Estimates, from a fitted model

Tl2GeCaS4 (P21/c) | ML-estimated direct gap | 0.23 eV